I-42d AgInSe2(110) on I4/m Ba2CaWO6(110) by ML-r2SCAN+rVV10 (remark: this method failed a lab check) -> work of separation per unit area 0.88 J/m²
CaFe2O4-type SrIn2O4(001) on monoclinic MgGeO3(110) by ML-r2SCAN+rVV10 with HSE06 band edges -> valence band lineup (SrIn2O4 measured from MgGeO3) 0.70 eV